# A fitted model's guesses for materials that may not exist (not first-principles results)

When rhombohedral Ag1 La1 S1 Se1 in R-3m is calculated with ML-r2SCAN+rVV10 (remark: without LO-TO splitting), the maximum zone-center phonon frequency (no LO-TO splitting) is 255 cm-1.

We ran ML-r2SCAN+rVV10 on monoclinic silver cadmium tin selenide Ag2CdSnSe4 in Pc (remark: without LO-TO splitting) and found that its maximum zone-center phonon frequency (no LO-TO splitting) is 229 cm-1.

When rhombohedral Co1 O8 P2 Sr1 in R-3 is calculated with ML-r2SCAN+U (remark: without LO-TO splitting), the maximum zone-center phonon frequency (no LO-TO splitting) is 1114 cm-1.

We ran ML-r2SCAN meta-GGA on triclinic manganese tantalum oxide Mn3TaO6 in P1 (remark: without LO-TO splitting) and found that its maximum zone-center phonon frequency (no LO-TO splitting) is 748 cm-1.

We ran ML-PBEsol+U on tetragonal Cu2 O4 Se1 in I41/amd (remark: without LO-TO splitting) and found that its maximum zone-center phonon frequency (no LO-TO splitting) is 786 cm-1.

When hexagonal neodymium manganese aluminum sulfide Nd3MnAlS7 in P63 is calculated with ML-r2SCAN meta-GGA (remark: without LO-TO splitting), the maximum zone-center phonon frequency (no LO-TO splitting) is 474 cm-1.

We ran ML-r2SCAN+rVV10 on cubic rubidium tin antimonide Rb8SnSb4 in Fd-3m (remark: without LO-TO splitting) and found that its maximum zone-center phonon frequency (no LO-TO splitting) is 154 cm-1.

When rhombohedral Al2 Be1 Ge2 Hf1 O10 in R3 is calculated with ML-r2SCAN meta-GGA (remark: without LO-TO splitting), the maximum zone-center phonon frequency (no LO-TO splitting) is 912 cm-1.

We ran ML-PBE0 on orthorhombic cesium cadmium tin fluoride Cs3Cd2SnF9 in Cccm (remark: without LO-TO splitting) and found that its maximum zone-center phonon frequency (no LO-TO splitting) is 438 cm-1.

We ran ML-r2SCANh on monoclinic Bi1 P2 Se6 Tl1 in P21 (remark: without LO-TO splitting) and found that its maximum zone-center phonon frequency (no LO-TO splitting) is 513 cm-1.

We ran ML-r2SCAN+rVV10 on orthorhombic europium magnesium cadmium arsenide EuMgCdAs2 in Pca21 (remark: without LO-TO splitting) and found that its maximum zone-center phonon frequency (no LO-TO splitting) is 272 cm-1.

We ran ML-r2SCAN meta-GGA on CsScO2 in P1 (remark: without LO-TO splitting) and found that its maximum zone-center phonon frequency (no LO-TO splitting) is 705 cm-1.

We ran ML-r2SCAN meta-GGA on monoclinic zinc aluminum oxide Zn2Al2O5 in C2/m (remark: without LO-TO splitting) and found that its maximum zone-center phonon frequency (no LO-TO splitting) is 799 cm-1.

We ran ML-r2SCAN+U on Be2WMoO6 in P21/c (remark: without LO-TO splitting) and found that its maximum zone-center phonon frequency (no LO-TO splitting) is 898 cm-1.

When monoclinic PH8C7N4F11 in P21 is calculated with ML-r2SCAN+rVV10 (remark: without LO-TO splitting), the maximum zone-center phonon frequency (no LO-TO splitting) is 3420 cm-1.

When trigonal lithium aluminum tantalum oxide Li2Al2Ta2O9 in P-3c1 is calculated with ML-r2SCAN meta-GGA (remark: without LO-TO splitting), the maximum zone-center phonon frequency (no LO-TO splitting) is 882 cm-1.

We ran ML-r2SCAN meta-GGA on K3ScSi2S6F2 in P-3m1 (remark: without LO-TO splitting) and found that its maximum zone-center phonon frequency (no LO-TO splitting) is 722 cm-1.

We ran ML-r2SCAN meta-GGA on Ba3CaSe4 in Cmmm (remark: without LO-TO splitting) and found that its maximum zone-center phonon frequency (no LO-TO splitting) is 178 cm-1.

When monoclinic Ba2NdSn3Pd3 intermetallic in P2/c is calculated with ML-r2SCAN meta-GGA (remark: without LO-TO splitting), the maximum zone-center phonon frequency (no LO-TO splitting) is 174 cm-1.

When triclinic As1 C4 Ce4 K4 O28 P3 in P-1 is calculated with ML-r2SCAN meta-GGA (remark: without LO-TO splitting), the maximum zone-center phonon frequency (no LO-TO splitting) is 1587 cm-1.

We ran ML-r2SCAN meta-GGA on orthorhombic ordered Zn0.4Cd0.6Te in Cmc21 (remark: without LO-TO splitting) and found that its maximum zone-center phonon frequency (no LO-TO splitting) is 181 cm-1.

When monoclinic cerium platinum zirconium oxide Ce3PtZrO9 in C2/c is calculated with ML-r2SCAN meta-GGA (remark: without LO-TO splitting), the maximum zone-center phonon frequency (no LO-TO splitting) is 670 cm-1.

When Ga2Sb2Te7As3 in Pmm2 is calculated with ML-r2SCAN+rVV10 (remark: without LO-TO splitting), the maximum zone-center phonon frequency (no LO-TO splitting) is 229 cm-1.

When Fe3GeO4 in Immm is calculated with ML-r2SCAN meta-GGA (remark: without LO-TO splitting), the maximum zone-center phonon frequency (no LO-TO splitting) is 542 cm-1.

When orthorhombic scandium titanium oxide Sc2TiO5 in Pnma is calculated with ML-r2SCAN meta-GGA (remark: without LO-TO splitting), the maximum zone-center phonon frequency (no LO-TO splitting) is 843 cm-1.

We ran ML-r2SCAN meta-GGA on monoclinic HfCuGa intermetallic in Cm (remark: without LO-TO splitting) and found that its maximum zone-center phonon frequency (no LO-TO splitting) is 255 cm-1.

We ran ML-r2SCANh on Cu2NbCdSe4 in I-4 (remark: without LO-TO splitting) and found that its maximum zone-center phonon frequency (no LO-TO splitting) is 273 cm-1.

We ran ML-r2SCAN meta-GGA on rhombohedral calcium titanium oxide CaTiO3 in R3c (remark: without LO-TO splitting) and found that its maximum zone-center phonon frequency (no LO-TO splitting) is 816 cm-1.

We ran ML-r2SCAN+U on hexagonal cobalt indium aluminum oxide Co2InAlO6 in P63/mcm (remark: without LO-TO splitting) and found that its maximum zone-center phonon frequency (no LO-TO splitting) is 782 cm-1.

When CaCuSb in P63/mmc is calculated with ML-r2SCAN meta-GGA (remark: without LO-TO splitting), the maximum zone-center phonon frequency (no LO-TO splitting) is 219 cm-1.

We ran ML-r2SCAN+U on monoclinic sodium lithium beryllium fluoride NaLiBeF4 in Cm (remark: without LO-TO splitting) and found that its maximum zone-center phonon frequency (no LO-TO splitting) is 900 cm-1.

When triclinic calcium tin fluoride CaSn3F8 in P1 is calculated with ML-r2SCAN+U (remark: without LO-TO splitting), the maximum zone-center phonon frequency (no LO-TO splitting) is 479 cm-1.